ML estimates for known or invented materials (not calculations).

ML-r2SCAN run on VFe on top of AlN (000-1) finished: interfacial energy per unit area (γ_int) = 3.28 J/m2
ML-r2SCAN with HSE06's shift run on Si0.81Te0.19O2 glass (remark: a learned potential made the glass; this method failed a lab check) finished: predicted Tauc band gap = 4.48 eV